To the reader: each result here is what a machine-learned model estimates the named functional would give, not a calculation or measurement. Some random noise has been added.

In this work, the film-substrate work of separation (including relaxation, with the impurity remaining on the surface where it is more stable) for the Rh (001)/corundum-structured Ga₂O₃ (112̄0) interface after the addition of aluminum at an areal density of 13.0 nm^-2 (remark: not checked against measurements) at the ML-predicted r2SCAN level is 2.5 J m⁻².
The ML-predicted r²SCAN+rVV10 prediction for the work of separation (relaxed separated slabs minus the joined interface, per unit area, with the impurity on its preferred side) of an interface holding 5.4 atoms/nm² of boron between Y (0001) and YF₃ (010) (remark: this method failed a lab check: a work of adhesion's change between two substrates) is about 1.0 J m⁻².
ML-predicted r²SCAN+rVV10 | Al (111)/ε-TaN-structured TaN (112̄0) with 0.39 ML of fluorine between film and substrate (remark: this method has passed no lab check, and failed one on pairs that react) | interfacial work of separation (both surfaces relaxed, impurity retained by the one that binds it more strongly) | 1.7 J m⁻²
For the Al (111)/B-terminated HfB₂ (0001) stack with 8.4 sulfur atoms per square nanometre between the layers (remark: this method has passed no lab check, and failed one on pairs that react), the interfacial work of separation (both surfaces relaxed, impurity retained by the one that binds it more strongly) expected from ML-predicted r²SCAN+rVV10 is 1.70 J m⁻².
Turning to V (110) on PbF₂ (111) with fluorine impurities at 7.8e14 cm⁻² between them (remark: not checked against measurements), the ML-predicted r2SCAN relaxed adhesion energy (work per area to split the interface, minimized over which surface keeps the impurity) amounts to 0.9 J m⁻².
The ML-predicted r2SCAN functional places the relaxed work of separation (impurity left on the energetically preferred surface) for CoAl (110) on WSi-terminated W₅Si₃ (110) with 2.2 atoms/nm² of sulfur where the two meet (remark: not checked against measurements) at 2.61 J m⁻².
The ML-predicted r2SCAN prediction for the work of separation of a film of Ag (111) on Pd₂Si (101̄1) with 1/4 ML of oxygen at the interface (remark: not checked against measurements) is 1.3 J m⁻².
Applied to an overlayer of CuAu (101) on C49-structured TiSi₂ (010) with chlorine at 5.6 atoms per nm² at the buried interface (remark: not checked against measurements), ML-predicted r2SCAN gives the work of separation (relaxed, with the impurity staying on whichever surface gives the lower energy) as 0.28 J m⁻².
The table lists the ML-predicted r2SCAN work of adhesion (energy per area to part the interface into relaxed surfaces, leaving the impurity where the energy is lower) for Sc (0001) deposited over 7.7 nitrogen atoms per square nanometre on MgAl₂O₄ (001) (remark: not checked against measurements) as 1.2 J m⁻².
We consider Sc (0001) on B-terminated HfB₂ (0001) with hydrogen at an areal density of 6.7 nm^-2 between them (remark: this method has passed no lab check, and failed one on pairs that react), for which the ML-predicted r²SCAN+rVV10 relaxed work of adhesion is 7.3 J m⁻².
Entry for Cu (111) in contact with V₂O₅ (001) across an interface containing an amount of aluminum equivalent to 0.57 ML (remark: this method failed a lab check: a work of adhesion's change between two substrates): ML-predicted r²SCAN+rVV10 film-substrate work of separation (including relaxation, with the impurity remaining on the surface where it is more stable) = 2.4 J m⁻².
In the case of Sn (100) on Li₃PO₄ (110) with 8.7 atoms of magnesium per square nanometre where the two meet (remark: not checked against measurements), the work of separation from ML-predicted r2SCAN is 0.6 J m⁻².
ML-predicted r2SCAN | In (101) bonded to β-gallia-structured Al₂O₃ (100) with phosphorus at a dose of 8.4e14 cm^-2 in between (remark: not checked against measurements) | relaxed separation work | 0.1 J m⁻²
ML-predicted r²SCAN+rVV10 puts the work of separation for Cu (001) deposited over a sheet density of 1.0e15 carbon atoms per cm² on V₂C (111) (remark: this method has passed no lab check, and failed one on pairs that react) at about 2.5 J m⁻².
